Surrogate-model predictions

Within ML-r²SCAN+rVV10, Cc Ga2Se3(010) with a Pnma TcP3(100) overlayer is found to have a work per unit area to separate the interface into two free surfaces of 0.86 J/m². Within ML-r²SCAN+rVV10, P-6m2 ZrTe(11-20) with a Fm-3m Co(100) overlayer is found to have a work per unit area to separate the interface into two free surfaces of 2.53 J/m². Within ML-r²SCAN+rVV10, Pnma La2TiO5(100) with a Pbam Bi2Al4O9(010) overlayer is found to have a work per unit area to separate the interface into two free surfaces of 0.73 J/m². Pm-3m ZrIr3(111) on R-3m Bi2Te3(0001) was studied in ML-r²SCAN+rVV10 (remark: this method failed a lab check: work of separation), where its work per unit area to separate the interface into two free surfaces equals 1.74 J/m². Within ML-r²SCAN+rVV10, P6_3/mmc Zr(10-11) with a P6_3/mmc Ti(0001) overlayer is found to have a work per unit area to separate the interface into two free surfaces of 3.82 J/m². Within ML-r²SCAN+rVV10, R-3m KLaO2(0001) with a P6_3/mmc WSe2(0001) overlayer is found to have a work per unit area to separate the interface into two free surfaces of 0.23 J/m². Pnma ThSe2(101) with a P6/mmm TiB2(10-11) overlayer was studied in ML-r²SCAN+rVV10 (remark: this method failed a lab check: work of separation), where its work per unit area to separate the interface into two free surfaces equals 1.27 J/m². Fd-3m Mg2GeO4(110) with a P-4m2 AlInAs2(112) [zincblende (110)] overlayer was studied in ML-r²SCAN+rVV10, where its work per unit area to separate the interface into two free surfaces equals 1.86 J/m². CuAu(101) on top of ZrO2-ended BaZrO3(001) was studied in ML-r²SCAN+rVV10 (remark: this method failed a lab check: a work of adhesion's change between two substrates), where its reversible work per unit area to separate the interface into two free surfaces equals 1.08 J/m². Within ML-r²SCAN+rVV10, P63/mmc TiSe(10-10) on P-6m2 NbN(10-12) is found to have a work per unit area to separate the interface into two free surfaces of 2.84 J/m². P-3m1 SrMg2N2(10-11) on Pnma BaI2(101) was studied in ML-r²SCAN+rVV10, where its work per unit area to separate the interface into two free surfaces equals 0.28 J/m². Within ML-r²SCAN+rVV10, Im-3m Ra(100) on R-3m LiPb(11-20) is found to have a work per unit area to separate the interface into two free surfaces of 1 J/m². Al(001) on top of Mo-ended Mo3Si(110) was studied in ML-r²SCAN+rVV10 (remark: this method has passed no lab check, and failed one on pairs that react), where its reversible work per unit area to separate the interface into two free surfaces equals 4.43 J/m². I4_1/a CaZnF4(101) with an Im-3m V(110) overlayer was studied in ML-r²SCAN+rVV10 (remark: this method failed a lab check: work of separation), where its work per unit area to separate the interface into two free surfaces equals 2.13 J/m². Cmcm NbB(001) with a R3m NiS(11-20) overlayer was studied in ML-r²SCAN+rVV10, where its work per unit area to separate the interface into two free surfaces equals 2.94 J/m². P-31c Ti3O(0001) with a Pm-3m TmIn3(100) overlayer was studied in ML-r²SCAN+rVV10, where its work per unit area to separate the interface into two free surfaces equals 3.18 J/m².